* FeSi5 (1 1 1) surface (space group P2/m): ML-DFT-r2SCAN E_surf 1.41 J m⁻²
* Ti4Sn (1 1 1) surface (space group C2/m): ML-DFT-r2SCAN E_surf 1.77 J m⁻²
* Ba4Ti3O10 (space group I4/mmm), (213) surface: ML-r2SCAN+rVV10 E_surf 1.21 J m⁻²
* KTl3Si3Se7 (space group C2/m), (110) surface: ML-DFT-r2SCAN E_surf 0.14 J m⁻²
* Li6AsS5At (1 0 1) surface (space group P1): ML-DFT-r2SCAN E_surf 0.30 J m⁻²
* LaSi2 (space group P6/mmm), (11-22) surface: ML-DFT-r2SCAN E_surf 0.72 J m⁻²
* YAc4N5 (space group R-3m), (10-17) surface: ML-DFT-r2SCAN E_surf 0.75 J m⁻²
* Rb2Zn2SBrCl7 (1 1 0) surface (space group I4mm): ML-r2SCAN+rVV10 E_surf 0.23 J m⁻²
* La2SmO3 (10-13) surface (space group P-3m1): ML-r2SCAN+rVV10 E_surf 1.26 J m⁻²
* ErPtTl (30-32) surface (space group P-62m): ML-DFT-r2SCAN E_surf 1.08 J m⁻²
* Ga3CuTe3Pd24Rh6 (0 0 1) surface (space group P4/mmm): ML-DFT-r2SCAN E_surf 0.98 J m⁻²
* Zn8TeSe7 (1 1 4) surface (space group P-4m2): ML-DFT-r2SCAN E_surf 0.42 J m⁻²